Estimates for ideal, clean interfaces

[ML-r²SCAN+rVV10] CoGe2(110)/BaGeO3(001) (remark: this method failed a lab check: work of separation): work of separation (WoS) = 0.87 J m⁻²
[ML-r²SCAN+rVV10] Fm-3m ErAs(100) on P6222 TaGe2(10-10): work of separation (WoS) = 1.8 J m⁻²
[ML-r²SCAN+rVV10] Pd(111)/ZnSiO3(010) (remark: this method failed a lab check: work of separation): work of separation (WoS) = 0.84 J m⁻²
[ML-r²SCAN+rVV10] P63mc CdBr2(0001) on I4/mmm BaO2(110): work of separation (WoS) = 0.31 J m⁻²
[ML-r²SCAN+rVV10] NbSe2(0001)/AuZn(110): work of separation (WoS) = 0.93 J m⁻²
[ML-r²SCAN+rVV10] Sr3SiO(010)/TbN(100): work of separation (WoS) = 0.91 J m⁻²
[ML-r²SCAN+rVV10] Pt2Si3(10-10)/ErAs(100): work of separation (WoS) = 1.51 J m⁻²
[ML-r²SCAN+rVV10] Ti2O(01-11)/LaCu2(10-11): work of separation (WoS) = 2.37 J m⁻²
[ML-r²SCAN+rVV10] Ti(0001)/ScB12(110): work of separation (WoS) = 5.97 J m⁻²
[ML-r²SCAN+rVV10] Ti2AlN(0001)/ZrSiS(001): work of separation (WoS) = 3.18 J m⁻²
[ML-r²SCAN+rVV10] I4/mmm In(110) on P-62m Pd2Ge(10-10): work of separation (WoS) = 2.46 J m⁻²
[ML-r²SCAN+rVV10] PtSe2(0001)/NbSb2(10-1): work of separation (WoS) = 0.42 J m⁻²
[ML-r²SCAN+rVV10] F-43m ScAuSn(100) on F-43m ZrCoBi(110): work of separation (WoS) = 1.91 J m⁻²
[ML-r²SCAN+rVV10] LaS(100)/NdSb(100): work of separation (WoS) = 0.78 J m⁻²
[ML-r²SCAN+rVV10] Ni3P(100)/Mg3Nb6O11(01-12) (remark: this method failed a lab check: work of separation): work of separation (WoS) = 2.05 J m⁻²
[ML-r²SCAN+rVV10] MoSi2(001)/PdGe(111): work of separation (WoS) = 2.65 J m⁻²